Estimated by a model fitted to DFT

Formula	Functional	Remark	Work of separation [J/m²]
cubic LaSe (100) with a tetragonal Ni2B (110) overlayer	estimated r2SCAN+rVV10	-	2.3
Cr(110) on KTaO3(110) (cubic perovskite structure)	estimated r2SCAN+rVV10	this method failed a lab check: a work of adhesion's change between two substrates	1.9
cubic Pt (110) with a cubic NiMnSb (110) overlayer	estimated r2SCAN+rVV10	-	3.9
hexagonal BeO (10-10) with a rhombohedral Ni3C (01-12) overlayer	estimated r2SCAN+rVV10	this method failed a lab check: work of separation	1.4
monoclinic LuTaO4 (11-1) with a tetragonal TaTe4 (100) overlayer	estimated r2SCAN+rVV10	this method failed a lab check: work of separation	0.4
Ir(001) on PdSi(011) (MnP structure)	estimated r2SCAN+rVV10	this method has passed no lab check, and failed one on pairs that react	4.4
orthorhombic AlGaN2 (100) [wurtzite (11-20)] with a cubic KF (100) overlayer	estimated r2SCAN+rVV10	-	1.2
Pm-3m LaZn(111) on Pm-3m YMg(110)	estimated r2SCAN+rVV10	-	1.9
monoclinic Ca3WO6 (10-1) with a cubic NiAl (110) overlayer	estimated r2SCAN+rVV10	this method failed a lab check: work of separation	1.4
hexagonal WN (0001) with a cubic Ti3AlN (100) overlayer	estimated r2SCAN+rVV10	-	4.9
TaN (10-11) (P-62m) with a cubic LaRu2 (100) overlayer	estimated r2SCAN+rVV10	-	3.5
rhombohedral LaAlO3 (0001) with a hexagonal LiO (0001) overlayer	estimated r2SCAN+rVV10	-	1.2
Fm-3m PtSn2(111) on P6/mmm YSi2(11-20)	estimated r2SCAN+rVV10	-	1.1
orthorhombic MgB7 (010) with a monoclinic HfTe3 (001) overlayer	estimated r2SCAN+rVV10	this method failed a lab check: work of separation	1.8
hexagonal Ti3Al (0001) with a cubic Fe3O4 (111) overlayer	estimated r2SCAN+rVV10	-	3.6
cubic PbSe (100) with a monoclinic Cu2SiS3 (010) overlayer	estimated r2SCAN+rVV10	-	0.5
I4/mmm In(001) on Pmmn Cu3Sn(100)	estimated r2SCAN+rVV10	-	1.4
monoclinic ZrTe3 (001) with a cubic MgAu (111) overlayer	estimated r2SCAN+rVV10	-	1
cubic LuMg (100) with a hexagonal Tb (10-10) overlayer	estimated r2SCAN+rVV10	-	2.1
monoclinic ZnWO4 (110) with a tetragonal MnPt (110) overlayer	estimated r2SCAN+rVV10	this method failed a lab check: work of separation	1.5
tetragonal ZrO2 (100) with a cubic Xe (100) overlayer	estimated r2SCAN+rVV10	-	0.2
tetragonal Ti5Se4 (100) with an orthorhombic Pt2Ge3 (100) overlayer	estimated r2SCAN+rVV10	-	1.2
NiAl (110) in contact with AlF3 (01−12) (rhombohedral trifluoride type)	estimated r2SCAN+rVV10	this method failed a lab check: a work of adhesion's change between two substrates	0.4
hexagonal Nb3S4 (10-10) with a hexagonal Zn (10-10) overlayer	estimated r2SCAN+rVV10	-	1.5